Estimated by a model fitted to DFT

| formula | symmetry | system | functional | remark | transition level ε(2+/3+) measured from the VBM [eV] |
|---|---|---|---|---|---|
| HfO2 | Pca21 | Sr on Hf's site next to interstitial Fe | surrogate HSE | shallow levels aren't counted | 0.4 |
| corundum (Al2O3) | - | copper-nitrogen pair (Cu_i–N_i) | ML-HSE | shallow levels aren't counted | 1.68 |